{"compound": "Ca₂MgTi₂Sn₃", "space_group": "Cm, no. 8", "method": "ML-DFT-r2SCAN", "ωp [eV]": 1.20}
{"compound": "hexagonal CdSe (101̄0)/Sr₂NBr (101̄4) interface", "method": "ML-r2SCAN+rVV10", "remark": "this method failed a lab check", "work of interfacial separation [J m⁻²]": 0.73}
{"compound": "two-layer SrI₂(H₂O)₂", "method": "ML-r2SCAN+rVV10", "remark": "this method failed a lab check", "interlayer separation energy [J m⁻²]": 0.408}
{"compound": "Sc₄Ga₄O₁₁", "space_group": "P1, no. 1", "method": "ML-DFT-r2SCAN", "estimated energy gap [eV]": 2.37}
{"compound": "InAs₀.₉₃₇₅P₀.₀₆₂₅/MgS₀.₂₅Se₀.₅₆₂₅Te₀.₁₈₇₅ grown on InP(110)", "method": "ML-HSE06 + spin-orbit coupling", "remark": "this method failed a lab check", "valence band offset (InAs₀.₉₃₇₅P₀.₀₆₂₅ relative to MgS₀.₂₅Se₀.₅₆₂₅Te₀.₁₈₇₅) [eV]": 1.50}
{"compound": "UPTe", "space_group": "I4/mmm, no. 139", "method": "ML-DFT-r2SCAN", "electron-phonon resistivity at 300 K [μΩ cm]": 61}
{"compound": "Zn3SeS2", "space_group": "Cmc21", "system": "(110) surface", "method": "ML-r2SCAN+rVV10", "γ_surf [J m⁻²]": 0.57}
{"compound": "Ti₂NbO₆", "space_group": "P4₂/mnm, no. 136", "method": "ML-DFT-r2SCAN", "ωp [eV]": 1.68}
{"compound": "NiGa₄Al₅", "space_group": "P4/mmm, no. 123", "system": "(111) facet", "method": "ML-DFT-r2SCAN", "γ_surf [J m⁻²]": 0.74}
{"compound": "amorphous Si65Ta35 oxynitride with 40% N", "method": "an ML model of a learned potential", "volumetric mass density [g/cc]": 4.64}
{"compound": "In3Sb2AsPd4", "space_group": "R3m", "system": "neutral In vacancy, In-rich", "method": "ML-DFT-r2SCAN", "formation energy E_f [eV]": 1.31}
{"compound": "Y₂CuGe", "space_group": "P6₃/mmc, no. 194", "system": "(0001) facet", "method": "ML-DFT-r2SCAN", "r2SCAN-calculated adsorption energy E_ads for CO [eV]": -2.46}